formula & symmetry & system & functional & remark & result \\
\hline
monoclinic Mg₃GaHg₃As₅O₁₉ & C2/c & - & ML-r2SCAN & - & electron effective mass 0.44 electron masses \\
monoclinic ordered In₂Si₀.₇₅Ge₀.₂₅Ag₂Se₆ & Cc & - & ML-r²SCAN and r²SCAN+rVV10 & - & static dielectric constant 11.4 \\
hexagonal niobium diselenide (0001)/hexagonal zinc sulfide (0001)A [4H polytype] & - & - & ML-r²SCAN+rVV10 & this method failed a lab check & work of separation 0.35 J/m² \\
monoclinic TlCeP₂S₆ & P2₁/c & Ce_Tl + Tl_Ce antisite pair, charge: 0 & ML-r2SCAN & - & energy to exchange two nearby atoms 1.36 eV \\
tetragonal Na₃Y₂AlH₁₈Ir₂ & I4 & at 300 kelvin & ML-r2SCAN & - & isotopically pure lattice thermal conductivity 2.60 W/(m K) \\
HgCdBe2Te4 & I-4 & neutral Be vacancy, Be-rich & ML-r²SCAN+rVV10 & - & formation energy 2.13 eV \\
DyV8O12 & Imm2 & Dy on V's site, in the growth that favours it most & ML-r²SCAN with HSE06 band edges & further charges may be stable & formation energy with Fermi level in mid gap 1.62 eV \\
tetragonal copper cadmium tin sulfide (001) on top of tetragonal InGaSb₂(001) [zincblende (100)] & - & - & ML-r²SCAN+rVV10 with HSE06 band edges & - & valence offset (film less substrate) -1.28 eV \\
triclinic Hf₂₆O₄₉Se₃ & P1 & - & ML-r²SCANh & - & predicted band gap 3.45 eV \\
GaAs0.3125Sb0.6875/AlAs0.3125Sb0.6875 on InP(001) & - & - & ML-HSE06+SOC & this method failed a lab check & electron barrier from the first layer into the second 0.25 eV \\
Gd8S3O9 & Pbcn & O vacancy & ML-r²SCAN with HSE06 band edges & further charges may be stable & transition level above valence band (+1/0) 2.89 eV \\
Cs2BeH4 & Pnma & - & ML-r2SCAN & - & electronic permittivity 2.77 \\
cubic lanthanum nitride (100) on top of tetragonal zirconia(100) & - & - & ML-r²SCAN+rVV10 with HSE06 band edges & - & valence offset (film less substrate) 2.38 eV \\
Re-ended rhenium diboride (0001) with a cerium(111) overlayer & - & - & ML-r²SCAN+rVV10 & this method failed a lab check & work of separation 3.67 J/m² \\
rhombohedral Rb₂Se (rubidium selenide) & R-3m & - & ML-r²SCAN+rVV10 & - & shear modulus 6.1 GPa \\
PtSn2 on ZnO(000-1) & - & - & ML-r2SCAN & - & interface energy 1.08 J/m² \\
aluminum antimonide/Al₀.₈₁₂₅Ga₀.₁₈₇₅As₀.₁₈₇₅Sb₀.₈₁₂₅ heterostructure, coherently strained to (001)-oriented GaSb & - & - & ML-HSE06+SOC & this method failed a lab check & hole barrier from the first layer into the second -0.01 eV \\
Sr4CaY2Zn3Ge4 & I4/mcm & - & ML-r2SCAN & - & mean linear thermal expansion at 300 K 15.7 ppm/K \\
monoclinic Cs₂MgGeSe₄ & Pc & - & ML-r²SCANh & without LO-TO splitting & highest zone-center phonon 342 cm⁻¹ \\
cubic FeCo(110)/rhombohedral aluminum fluoride (0001) & - & - & ML-r²SCAN+rVV10 & this method failed a lab check & work of separation 0.95 J/m² \\
interface between a-Sm₀.₆Hf₀.₄O₁.₄₆N₀.₁₆ and 4H-SiC & - & - & ML-r²SCAN with hybrid band edges & a learned potential made the glass; this method failed a lab check; 4f levels left out & electron barrier 0.22 eV \\
TaMo4S10 & P1 & (101) surface & ML-r²SCAN+rVV10 & - & surface energy 0.82 J/m² \\
hexagonal K₂Cd₆Sn₃ intermetallic & P-62m & (10-10) surface plane & ML-r²SCAN+rVV10 & - & work function 3.10 eV \\
melt-quenched amorphous W₀.₅₆B₀.₄₄O₂.₃₄ & - & - & ML-r²SCAN with HSE06's shift & a learned potential made the glass; this method failed a lab check & predicted Tauc gap 4.17 eV \\
orthorhombic Zr₂₀Bi₁₁Sb (zirconium bismuth antimonide) & Amm2 & - & ML-PBEsol & - & bulk modulus 112 GPa \\
orthorhombic MgFe₄GeTeP₂ & Pmn2₁ & - & ML-r2SCAN & - & bulk modulus 76 GPa \\
rhombohedral Ca₆In₁₄NiPd₇ intermetallic & R3m & - & an ML model of the bands' velocities (r²SCAN, with PBEsol's spin-orbit correction) & - & plasma energy in r2SCAN 3.56 eV \\
Ag16Ga8Al7SbS32 & I-4 & - & ML-PBEsol & - & predicted band gap 0.83 eV \\
tetragonal Li₂ZnSiSe₄ & I-4 & - & ML-r²SCAN+rVV10 & - & mean lattice thermal conductivity with one isotope of each element at 300 K by the Boltzmann equation in r2SCAN 7.2 W/(m K) \\
monoclinic LaAu₂(MoO₄)₄ & C2/m & - & ML-r2SCAN & - & formation energy -1.85 eV per atom \\
melt-quenched amorphous Sn₀.₅₇Ge₀.₂₁Al₀.₁₉Sr₀.₀₃O₁.₈₇₅ & - & - & ML-r²SCAN+rVV10 & a learned potential made the glass & formation energy -2.00 eV/atom \\
cubic ordered CdCuSn₀.₇₅Ge₀.₂₅ & P-43m & - & ML-r2SCAN & - & predicted band gap 0.00 eV \\